Properties predicted by machine learning for materials that may not exist

We ran ML-r²SCAN+U and HSE06 on ScGa3(BO3)4 [R32] and found that its maximum longitudinal piezoelectric coefficient d33* is 5 pC/N.

When ONi2 [Fd-3m] is calculated with ML-r2SCAN, the lattice vibrational free energy at 100 K is 50 meV per atom.

When KLi2AcBi2 [P-3m1] is calculated with ML-r²SCAN shifted to the HSE06 gap, the direct optical absorption onset E_onset at 1 μm⁻¹ is 1.4 eV.

We ran ML-r2SCAN on DyCrFe11 [Imm2] (remark: 4f moments left out) and found that its largest atomic magnetic moment is 3.0 μ_B.